# A fitted model's guesses for real and hypothetical materials

## tetragonal intermetallic HfZr$_9$Zn$_2$ (space group P4/mmm, No. 123)
ML-r2SCAN meta-GGA results
reflectance (450 nm): 55 %

## Zr4SbAsBi2 (space group P-6m2)
ML-r2SCAN meta-GGA results
reflectance (450 nm): 46 %

## tetragonal SeSn$_5$Te$_4$ (space group I4/mmm, No. 139)
ML-r2SCAN+rVV10 results
reflectance (450 nm): 72 %

## Ni2HfTaP4 (space group P2/m)
ML-r2SCAN meta-GGA results
reflectance (450 nm): 45 %

## orthorhombic Tl$_3$SnO$_2$ (thallium tin oxide) (space group Pmmn, No. 59)
ML-r2SCAN meta-GGA results
reflectance (450 nm): 37 %

## hexagonal intermetallic SrTi$_3$Zn (space group P6$_3$/mmc, No. 194)
ML-r2SCAN meta-GGA results
reflectance (450 nm): 52 %

## monoclinic Np$_7$Al$_9$SnAs$_2$ (neptunium aluminum tin arsenide) (space group C2/m, No. 12)
ML-r2SCAN+rVV10 results
reflectance (450 nm): 50 %

## hexagonal intermetallic IrZnSn (space group P6$_3$/mmc, No. 194)
ML-r2SCAN meta-GGA results
reflectance (450 nm): 41 %

## cubic intermetallic Pd$_2$VW (space group Fm$\bar{3}$m, No. 225)
ML-r2SCAN meta-GGA results
reflectance (450 nm): 54 %

## monoclinic Ag$_2$Cu$_2$ZrSe$_4$ (silver copper zirconium selenide) (space group C2/m, No. 12)
ML-r2SCAN meta-GGA results
reflectance (450 nm): 35 %

## rhombohedral Y$_2$Rh$_3$Si (yttrium rhodium silicide) (space group R$\bar{3}$m, No. 166)
ML-r2SCAN meta-GGA results
reflectance (450 nm): 55 %

## SrAsGa2Al (space group Imm2)
ML-r2SCAN meta-GGA results
reflectance (450 nm): 54 %

## orthorhombic intermetallic NaMg$_4$BiAu$_6$ (space group Immm, No. 71)
ML-r2SCAN meta-GGA results
reflectance (450 nm): 72 %

## tetragonal intermetallic Au$_2$Fe$_9$Cu (space group P4/mmm, No. 123)
ML-r2SCAN meta-GGA results
reflectance (450 nm): 53 %

## HoCu2Au intermetallic (space group Fm-3m, No. 225)
ML-r2SCAN meta-GGA results
reflectance (450 nm): 41 %

## tetragonal Ge$_9$PdSiTaY$_6$ (space group I4/mmm, No. 139)
ML-r2SCAN meta-GGA results
reflectance (450 nm): 49 %

## monoclinic intermetallic CaYAuGa (space group P2/m, No. 10)
ML-r2SCAN meta-GGA results
reflectance (450 nm): 48 %

## tetragonal Mn$_4$Nb$_2$Cr$_3$B$_6$ (manganese niobium chromium boride) (space group P4/mbm, No. 127)
ML-r2SCAN meta-GGA results
reflectance (450 nm): 52 %

## Cr2Ni9Zn (space group P4/mmm)
ML-r2SCAN meta-GGA results
reflectance (450 nm): 65 %

## hexagonal Ba$_2$Ga$_3$Si (barium gallium silicide) (space group P$\bar{6}$m2, No. 187)
ML-r2SCAN meta-GGA results
reflectance (450 nm): 41 %

## monoclinic intermetallic YIrZn$_4$ (space group C2, No. 5)
ML-r2SCAN meta-GGA results
reflectance (450 nm): 50 %

## hexagonal intermetallic CaBi (space group P6$_3$/mmc, No. 194)
ML-r2SCAN+rVV10 results
reflectance (450 nm): 39 %

## orthorhombic GeSn$_2$Te$_3$ (space group Immm, No. 71)
ML-r2SCAN+rVV10 results
reflectance (450 nm): 77 %

## orthorhombic Ge$_2$Ir$_2$Y$_5$ (space group Cmce, No. 64)
ML-r2SCAN+rVV10 results
reflectance (450 nm): 46 %

## hexagonal RuPa$_3$S$_6$ (ruthenium protactinium sulfide) (space group P6$_3$22, No. 182)
ML-r2SCAN meta-GGA results
reflectance (450 nm): 34 %

## LaZn12Ni2Te6Pt (space group P-3m1)
ML-r2SCAN meta-GGA results
reflectance (450 nm): 44 %

## orthorhombic intermetallic MnNi$_2$ (space group Immm, No. 71)
ML-r2SCAN meta-GGA results
reflectance (450 nm): 57 %

## tetragonal intermetallic K$_2$SrAg$_3$ (space group P4/mmm, No. 123)
ML-r2SCAN meta-GGA results
reflectance (450 nm): 53 %

## rhombohedral intermetallic SrCa$_3$Zn$_8$ (space group R3m, No. 160)
ML-r2SCAN meta-GGA results
reflectance (450 nm): 68 %

## tetragonal Mg$_4$Pt$_5$Sb (magnesium platinum antimonide) (space group P4/mmm, No. 123)
ML-r2SCAN meta-GGA results
reflectance (450 nm): 58 %

## BaMgSi2Ge (space group Imm2)
ML-r2SCAN meta-GGA results
reflectance (450 nm): 49 %

## orthorhombic intermetallic ZrAu$_2$ (space group Immm, No. 71)
ML-r2SCAN meta-GGA results
reflectance (450 nm): 47 %